Task: estimate the ML-r²SCAN result for amorphous Al51Ba35B8Hf6 oxide (remark: a learned potential made the glass).
Answer: DC dielectric constant 10.9

Task: estimate the ML model of the study of adsorption in HSE06+D4 (starting from r2SCAN's structures) result for Y3Ni7Si2(0001) (R-3m).
Answer: CO adsorption energy (HSE06+D4) -2.46 eV